Surrogate-model predictions

{"formula": "ordered Hf0.5Zr0.5O2", "sg": "Pc", "case": "Al–As defect pair (Al_Zr–As_Zr), atomically ordered alloy", "xc": "estimated HSE06 hybrid DFT", "remark": "shallow levels aren't counted", "ε(+1/+2) − Ev [eV]": 0.53}
{"formula": "cubic CaF2", "case": "S–Ni defect pair (S_F–Ni_i)", "xc": "surrogate HSE06 hybrid DFT", "binding energy Eb (positive = bound) for EF = Ev + Eg/2 [eV]": 1.49}
{"formula": "BN", "sg": "F-43m", "case": "As–Ni defect pair (As_N–Ni_B)", "xc": "ML-HSE06 hybrid DFT", "remark": "shallow levels aren't counted", "Ec − ε(+1/+2) [eV]": 5.56}
{"formula": "wurtzite GaN", "sg": "P63mc", "case": "Nb–H defect pair (Nb_Ga–H_i)", "xc": "ML-HSE06 hybrid DFT", "binding energy Eb (positive = bound) for (Nb_Ga–H_i)^{•} formed from Nb_Ga^{×} + H_i^{•} [eV]": 1.06}
{"formula": "4H-CSi", "case": "complex of substitutional Ge on the Si site and vanadium in an interstitial position", "xc": "estimated HSE06 hybrid DFT", "binding energy Eb (positive = bound) for neutral pair from neutral constituents [eV]": 0.02}
{"formula": "wurtzite AlN", "sg": "P63mc", "case": "P–Si defect pair (P_N–Si_Al)", "xc": "surrogate HSE06 hybrid DFT", "binding energy Eb (positive = bound) for (P_N–Si_Al)^{••} formed from P_N^{•} + Si_Al^{•} [eV]": -0.33}
{"formula": "O4SiZr", "sg": "I41/amd", "case": "S–vacancy defect pair (S_O–V_Si)", "xc": "ML-estimated HSE06 hybrid DFT", "remark": "shallow levels aren't counted", "ε(0/+2) − Ev [eV]": 2.44}
{"formula": "zincblende SeZn", "case": "O–Ti defect pair (O_Se–Ti_Zn)", "xc": "surrogate HSE06 hybrid DFT", "remark": "shallow levels aren't counted", "ε(+1/+2) − Ev [eV]": 0.87}
{"formula": "anatase O2Ti", "case": "interstitial Mn diffusion, net charge 0", "xc": "estimated HSE06 hybrid DFT", "migration barrier [eV]": 0.94}
{"formula": "zinc-blende SiGe", "sg": "F-43m", "case": "Sb on Si's site next to interstitial Ni, an ordered alloy", "xc": "ML-predicted HSE06 hybrid DFT", "binding energy Eb (positive = bound) for neutral pair from neutral constituents [eV]": 0}
{"formula": "diamond cubic Si", "case": "Cr–Cr defect pair (Cr_i–Cr_i)", "xc": "estimated HSE06 hybrid DFT", "remark": "shallow levels aren't counted", "ε(+1/+2) − Ev [eV]": 0.51}
{"formula": "beta-Ga2O3", "sg": "C2/m", "case": "F–Na defect pair (F_O–Na_i)", "xc": "estimated HSE06 hybrid DFT", "binding energy Eb (positive = bound) for neutral pair from neutral constituents [eV]": -0.34}
{"formula": "CuAu-I ordered InGaAs2", "sg": "P-4m2", "case": "La on In's site next to a vacancy of In, an ordered alloy", "xc": "surrogate HSE06 hybrid DFT", "remark": "shallow levels aren't counted", "ε(-2/-1) − Ev [eV]": 0.51}
{"formula": "theta-Al2O3", "sg": "C2/m", "case": "Y on Al's site next to a vacancy of O", "xc": "ML-predicted HSE06 hybrid DFT", "binding energy Eb (positive = bound) for (Y_Al–V_O)′ formed from Y_Al^{×} + V_O′ [eV]": 1.02}
{"formula": "baddeleyite-type HfO2", "case": "Ca–P defect pair (Ca_Hf–P_Hf)", "xc": "estimated HSE06 hybrid DFT", "binding energy Eb (positive = bound) for EF = Ev + Eg/2 [eV]": 1.05}
{"formula": "C", "sg": "Fd-3m", "case": "B–Ti defect pair (B_C–Ti_C)", "xc": "ML-predicted HSE06 hybrid DFT", "binding energy Eb (positive = bound) for (B_C–Ti_C)^{•} formed from B_C′ + Ti_C^{•} + h⁺ [eV]": 2.34}
{"formula": "tetragonal O2Zr", "case": "interstitial Ni diffusion, triply positive", "xc": "estimated r2SCAN meta-GGA", "migration barrier [eV]": 2.48}
{"formula": "Cu2O", "sg": "Pn-3m", "case": "F on O's site next to interstitial H", "xc": "ML-estimated HSE06 hybrid DFT", "binding energy Eb (positive = bound) for neutral pair from neutral constituents [eV]": 0.99}
{"formula": "cubic Y2O3", "sg": "Ia-3", "case": "B on Y's site next to La on Y's site", "xc": "estimated HSE06 hybrid DFT", "binding energy Eb (positive = bound) for (B_Y–La_Y)′′ formed from B_Y′′ + La_Y^{×} [eV]": 0.36}
{"formula": "MgO", "sg": "Fm-3m", "case": "Se on O's site next to a vacancy of Mg", "xc": "ML-estimated HSE06 hybrid DFT", "binding energy Eb (positive = bound) for (Se_O–V_Mg)^{••••} formed from Se_O^{•••} + V_Mg^{•} [eV]": 5.49}
{"formula": "cubic AsGa", "case": "Mo–Se defect pair (Mo_Ga–Se_As)", "xc": "surrogate HSE06 hybrid DFT", "binding energy Eb (positive = bound) for neutral pair from neutral constituents [eV]": 0.89}
{"formula": "rhombohedral FOY", "case": "interstitial Sn diffusion, doubly positive", "xc": "estimated r2SCAN meta-GGA", "migration barrier [eV]": 1.75}
{"formula": "molybdenite (MoS2)", "sg": "P63/mmc", "case": "Hf–Li defect pair (Hf_Mo–Li_Mo)", "xc": "estimated HSE06 hybrid DFT", "binding energy Eb (positive = bound) for neutral pair from neutral constituents [eV]": 0.91}
{"formula": "low quartz (O2Si)", "case": "Re–Na defect pair (Re_Si–Na_i)", "xc": "ML-HSE06 hybrid DFT", "binding energy Eb (positive = bound) for (Re_Si–Na_i)^{•} formed from Re_Si^{×} + Na_i^{•} [eV]": 0.33}